Output of a DFT surrogate for materials that may not exist.

We ran ML-HSE on Sr_Cs in Cs4GaAlBi4 [Pnma] (remark: further charges may be stable) and found that its (0/-) CTL above the VBM is 1.28 eV. When La3Ge6N11 [P4bm] is calculated with ML-r²SCAN, the low-frequency dielectric constant is 16.5. We ran ML-r²SCAN on the NbFeCu (120) surface [P-62m] and found that its electron work function is 4.26 eV. When the ZnTe0.4375Se0.5625/Al0.375Ga0.625As0.75Sb0.25 heterojunction, (110) orientation, at the in-plane lattice constant of GaAs is calculated with ML-HSE06 + spin-orbit coupling (remark: this method failed a lab check), the conduction band step from the first layer to the second layer is -0.08 eV. We ran ML-r²SCAN on BaHfP2 [P4/nmm] and found that its G is 27.2 GPa. We ran ML-r2SCAN+rVV10 on Be3ZnSn4S3O9 [P3221] (remark: without LO-TO splitting) and found that its highest optical phonon frequency at Γ is 1016 cm⁻¹. When Mn7SnO12 [Pa-3] is calculated with ML-r2SCAN+U, the E_f is -2.00 eV atom⁻¹. We ran ML-r2SCAN+rVV10 with HSE06 band edges on cubic ScAl3 (100) on a ferroelectric orthorhombic HfO2 (110) substrate (remark: this method failed a lab check) and found that its n-type Schottky barrier height is 1.58 eV.